Estimated by a model fitted to DFT

hexagonal Tc(10-10)/tetragonal Nb3B2(111) interface
functional: estimated r²SCAN+rVV10
work of separation: 5.63 J m-2

rutile RuO2(110)/trigonal CaMg2As2(0001) interface
functional: estimated r²SCAN+rVV10
remark: this method failed a lab check: work of separation
work of separation: 1.62 J m-2

Ir(001) on PtSi(111) (MnP structure)
functional: estimated r²SCAN+rVV10
remark: this method has passed no lab check, and failed one on pairs that react
work of separation: 4.23 J m-2

cubic LaPd3(110)/tetragonal AuI(001) interface
functional: estimated r²SCAN+rVV10
remark: this method failed a lab check: work of separation
work of separation: 1.01 J m-2

orthorhombic BiTi8O7(010)/cubic FeRh(100) interface
functional: estimated r²SCAN+rVV10
work of separation: 2.39 J m-2

tetragonal TiGa3(112)/cubic ScPt3(110) interface
functional: estimated r²SCAN+rVV10
work of separation: 4.02 J m-2

orthorhombic CaTi2O4(010)/tetragonal Hf3Ge2(111) interface
functional: estimated r²SCAN+rVV10
work of separation: 2.31 J m-2

trigonal CaO2H2(0001)/orthorhombic ScAlN2(010) [wurtzite (10-10)] interface
functional: estimated r²SCAN+rVV10
work of separation: 1.72 J m-2

P213 CoSi(110) on I4/mmm TaNi2(112)
functional: estimated r²SCAN+rVV10
work of separation: 4.39 J m-2

Cm InGa3N4(010) [wurtzite (11-20)] on P63/mmc MgMoN2(10-10)
functional: estimated r²SCAN+rVV10
work of separation: 1.5 J m-2

fcc Au(111)/tetragonal W2B(001) interface
functional: estimated r²SCAN+rVV10
work of separation: 3.88 J m-2

orthorhombic SrNbO3(101)/hexagonal NbN(10-10) interface
functional: estimated r²SCAN+rVV10
work of separation: 2.48 J m-2

hexagonal ZrNi3(0001)/CsCl-type PrCd(111) interface
functional: estimated r²SCAN+rVV10
work of separation: 3.05 J m-2

NaTl-type LiGa(111)/cubic Ar(111) interface
functional: estimated r²SCAN+rVV10
remark: this method failed a lab check: work of separation
work of separation: 0.08 J m-2

C15 HfMo2(100)/orthorhombic ScGe(111) interface
functional: estimated r²SCAN+rVV10
work of separation: 3.43 J m-2

Im-3m Li(111) on Pm-3m ScAl3(111)
functional: estimated r²SCAN+rVV10
work of separation: 1.53 J m-2

cubic RhSi(100)/cubic Laves phase PrPt2(110) interface
functional: estimated r²SCAN+rVV10
work of separation: 3.16 J m-2

layered antiperovskite Na4OI2(001)/pyrochlore Ca2Ta2O7(100) interface
functional: estimated r²SCAN+rVV10
work of separation: 0.45 J m-2

orthorhombic YGe(001)/hexagonal WS2(0001) interface
functional: estimated r²SCAN+rVV10
remark: this method failed a lab check: work of separation
work of separation: 0.76 J m-2

Pnma CuSbS2(001) on F-43m CdSe(100)
functional: estimated r²SCAN+rVV10
work of separation: 0.47 J m-2

Fm-3m NiSi2(110) on Fddd Sc2Se3(001)
functional: estimated r²SCAN+rVV10
remark: this method failed a lab check: work of separation
work of separation: 0.85 J m-2

Pt(001)/scheelite-type BaWO4(101) interface
functional: estimated r²SCAN+rVV10
remark: this method failed a lab check: a work of adhesion's change between two substrates
work of separation: 0.71 J m-2

hexagonal Sc5Ge3(10-10)/cubic K2SnCl6(110) interface
functional: estimated r²SCAN+rVV10
remark: this method failed a lab check: work of separation
work of separation: 2.01 J m-2

D0a TaNi3(010)/orthorhombic Na2PtO2(011) interface
functional: estimated r²SCAN+rVV10
remark: this method failed a lab check: work of separation
work of separation: 1.21 J m-2

fcc Pt(100)/monoclinic MgV2O6(001) interface
functional: estimated r²SCAN+rVV10
remark: this method failed a lab check: work of separation
work of separation: 1.07 J m-2

I-42d CuInSe2(101) on I4/mmm Ba2HfS4(110)
functional: estimated r²SCAN+rVV10
work of separation: 0.65 J m-2

Pm-3m FeNi3(100) on Pnma BaCu2S2(001)
functional: estimated r²SCAN+rVV10
remark: this method failed a lab check: work of separation
work of separation: 2.9 J m-2

NaTl-type LiGa(111)/hexagonal TaB2(10-12) interface
functional: estimated r²SCAN+rVV10
work of separation: 2.28 J m-2

monoclinic NbAs2(20-1)/orthorhombic SrSn(010) interface
functional: estimated r²SCAN+rVV10
work of separation: 1.38 J m-2

tetragonal CuAl2(110)/hexagonal Co(0001) interface
functional: estimated r²SCAN+rVV10
work of separation: 3.69 J m-2

tetragonal YB4(100)/cubic AcH2(111) interface
functional: estimated r²SCAN+rVV10
work of separation: 1.79 J m-2

hexagonal MoS2(0001)/tetragonal ZnSnP2(101) interface
functional: estimated r²SCAN+rVV10
work of separation: 0.2 J m-2